{"compound": "Sc4Mg5Ni2", "space_group": "P2/m, no. 10", "method": "ML-r2SCAN", "plasma energy [eV]": 3.31}
{"compound": "P-4m2 AlInP2(112) [zincblende (110)] on F-43m BN(110)", "method": "ML-r2SCAN+rVV10 with HSE06 band edges", "valence band offset ΔEv (positive if lower in BN) [eV]": 1.81}
{"compound": "Ni2Ge contact to 3C-SiC(001)", "method": "ML-r2SCAN", "specific interfacial energy [J/m^2]": 1.40}
{"compound": "PdGe contact to AlGaN2(10-10)", "method": "ML-r2SCAN with HSE06 band edges", "remark": "this method failed a lab check", "barrier height ΦBn [eV]": 2.04}
{"compound": "ordered Mg0.5Zn0.5HfSc2 (01-12) surface", "space_group": "R-3m, no. 166", "method": "ML-r2SCAN", "electron work function [eV]": 3.35}
{"compound": "LuScNa2", "space_group": "P-3m1, no. 164", "method": "ML-r2SCAN+rVV10", "shear elastic modulus [GPa]": 10.6}
{"compound": "Na2SrV3O9", "space_group": "P2_1/c, no. 14", "method": "ML-r2SCAN", "ε∞ (r2SCAN)": 3.64}
{"compound": "InP/In0.6875Al0.3125As on InAs(110)", "method": "ML-HSE06 with spin–orbit coupling", "remark": "this method failed a lab check", "valence band offset ΔEv (positive if lower in In0.6875Al0.3125As) [eV]": -0.21}
{"compound": "cubic YPd3(110) grown on orthorhombic YBO3(100)", "method": "ML-r2SCAN+rVV10", "remark": "this method failed a lab check", "work of interfacial separation [J/m^2]": 1.82}
{"compound": "a-SiO2/(U,Ce)Ox/a-HfO2 (U:Ce = 75:25 in the interlayer)", "method": "ML-r2SCAN", "remark": "a learned potential made the glass; this method failed a lab check; the HfO2 is largely crystalline", "threshold-voltage change (ΔVTH) [V]": -0.337}
{"compound": "Na14Cd3Sb4O20", "space_group": "P-1, no. 2", "system": "Na vacancy", "method": "ML-r2SCAN with HSE06 band edges", "remark": "further charges may be stable", "acceptor ionization energy (-/0) [eV]": 1.19}
{"compound": "ReGaGe", "space_group": "I4mm, no. 107", "system": "Mo-on-Re substitution, in the growth that favours it most", "method": "ML-r2SCAN with HSE06 band edges", "remark": "further charges may be stable", "E_form (EF at midgap) [eV]": 0.45}
{"compound": "BaNiS2", "space_group": "P4/nmm, no. 129", "system": "neutral S vacancy, S-rich", "method": "ML-r2SCAN", "formation energy [eV]": 1.93}
{"compound": "K3Na4Sb3S12 (20-21) surface", "space_group": "P3_2, no. 145", "system": "from the bulk band edges", "method": "ML-HSE06", "valence band maximum below the vacuum level [eV]": 5.36}
{"compound": "hexagonal Zr5Al3C(10-10) on a tetragonal SnO2(110) substrate", "method": "ML-r2SCAN+rVV10 with HSE06 band edges", "remark": "this method failed a lab check", "barrier height ΦBn [eV]": -0.57}
{"compound": "AgGa2BS4", "space_group": "Pmn21", "method": "ML-r2SCAN", "formation energy per atom [eV/atom]": -0.55}
{"compound": "Zr impurity in Al at T = 850 K", "method": "ML-r2SCAN", "intergranular segregation free energy [eV]": -0.42}
{"compound": "CaSnO3/CaZr0.5Sn0.5O3 on BiScO3(001)", "method": "an ML model of a dielectric-dependent hybrid with spin–orbit coupling", "remark": "this method failed a lab check", "valence band offset ΔEv (positive if lower in CaZr0.5Sn0.5O3) [eV]": -0.05}
{"compound": "SbAsO4", "space_group": "I4_122, no. 98", "method": "ML-r2SCAN+U", "electron band mass [mₑ]": 0.88}
{"compound": "P-3m1 CaI2(0001) on I4/mmm Na2HgO2(001)", "method": "ML-r2SCAN+rVV10", "remark": "this method failed a lab check", "work of interfacial separation [J/m^2]": 0.18}
{"compound": "Sr8Pt7SiTe8O48 (0001) surface", "space_group": "P312, no. 149", "method": "ML-r2SCAN", "surface energy per unit area [J/m^2]": 1.00}
{"compound": "Ba2LaInSe5", "space_group": "Cmc2_1, no. 36", "method": "ML-r2SCAN+rVV10", "effective mass of holes [mₑ]": 1.19}
{"compound": "Co5Cu", "space_group": "Cmmm, no. 65", "method": "ML-r2SCAN", "plasma energy [eV]": 6.69}
{"compound": "half-Heusler HoAuSn(110) grown on orthorhombic antiperovskite Ca3AsN(110)", "method": "ML-r2SCAN+rVV10", "remark": "this method failed a lab check", "work of interfacial separation [J/m^2]": 1.43}
{"compound": "amorphous P85Ni15 oxide", "method": "ML-r2SCAN+rVV10", "remark": "a learned potential made the glass", "mass density ρm [g/cm3]": 2.74}
{"compound": "Ti", "space_group": "P6/mmm, no. 191", "system": "Cu in dilute solid solution", "method": "ML-r2SCAN", "solution energy E_sol (elemental solute reference) [eV]": 0.43}
{"compound": "V2PtGe (113) surface", "space_group": "P4/mmm, no. 123", "method": "ML-r2SCAN", "electron work function [eV]": 4.32}
{"compound": "GaSi28C3", "space_group": "I-43m", "method": "ML-r2SCAN", "bulk modulus K [GPa]": 102}
{"compound": "fcc Cu(100) on a palmierite-type Ba3P2O8(0001) substrate", "method": "ML-r2SCAN+rVV10 with HSE06 band edges", "remark": "this method failed a lab check", "barrier height ΦBn [eV]": 4.67}
{"compound": "Al4Cd3Ga2Sn3Sb12", "space_group": "I-42m, no. 121", "method": "ML-r2SCAN+rVV10, quasi-harmonic to first order", "αV/3 at room temperature (r2SCAN) [ppm/°C]": 5.5}
{"compound": "amorphous aluminum tantalum strontium oxide (Ta/(Al+Ta+Sr) = 0.24, Sr/(Al+Ta+Sr) = 0.19)", "method": "ML-r2SCAN", "remark": "a learned potential made the glass", "static relative permittivity εr": 11.2}
{"compound": "ordered Cs0.5K0.375Na0.125Br", "space_group": "R-3m, no. 166", "method": "ML-r2SCAN+rVV10", "effective mass of holes [mₑ]": 3.9}